Estimates, from a fitted model

# ML-estimated band-gap energy [eV]; ML-estimated ΔH_f [eV/atom]; ML-estimated static dielectric constant; ML-estimated Debye temperature Θ_D [K]
KBaB5S9 is 3.05, -0.91, 8, 256
Cu4Sn6.98Cs0.02S16 is 0.92, -0.51, 16, 273
Co2Cu6Cd3Ge3S14 is 1.90, -0.52, 10, 294
Mg2GaAgS4 is 3.23, -1.16, 7.3, 297
Mn4Ni7P6S24 is 1.72, -0.57, 10, 252
LaEu3TiO8 is 2.82, -3.54, 27, 404
MnC2(SeN)2 is 3.85, 0.09, 6.7, 198
Bi2O0.3S2.7 is 1.00, -0.39, 110, 188
Sr3CaTi4O12 is 3.28, -3.46, 360, 555
In0.98Ga0.02N is 0.93, -0.10, 13, 390
AgC6S4 is 2.72, 0.32, 5.3, 198
Zn0.06Cd0.94Sb2 is 0.57, -0.04, 25, 179
NaInS0.6Se1.4 is 2.60, -0.99, 15, 239
Sm0.5Dy0.5Al3Pb2O8 is 4.17, -2.80, 19, 354
Na3DyC3O9 is 5.91, -2.21, 7.8, 405
NaGd(Te2O5)2 is 3.76, -1.72, 16, 271